Estimates, from a fitted model

Columns: ML-estimated electrical resistivity [μΩ cm]; ML-estimated θ_D [K]
Ba3Rh4Al13 66 358
Nb3P 110 377
Co3Al2Se2 150 372
TiV2 72 293
MgB1.85Ru0.15 (P6/mmm) 25.9 866
La0.61Lu0.39As 187 276
Nb0.75TaPb0.25Se2 323 218
CeAl2.62Sn0.38 70 337
TiOs2 81 357
Ga0.2In0.8 15.0 129
Sm2Cr3C 204 291
PrFeGe3 80 302
Ti2CSe 55 621
BaNiP 85 267
La3Eu2Fe4As7 614 252
HfAlCo 102 347
Co2EuP4 (Fddd) 280 405
MgAlNi2 8.0 423
Eu2Mg3Ni9As7 54 285
CaCu1.86As1.85P0.15 51 272
Fe5Co2Si 37.6 451
Mg0.7Al0.15Li0.1425Au0.0075B2 13.6 969
SrMn0.1V0.9O3 134 534
CoIn (P6/mmm) 71 313
Al4Zn2O 39.9 406
Sn3Te4 (R-3m) 116 148
YFeGe6Rh5 133 356
Tb4Pd0.99Os0.01Cd 127 184
La2Si2Ge4N (Cmmm) 67 332
YbMnIr2 79 227
Hf0.31Zr0.69B2 9.2 823
DyCuP2 35.7 321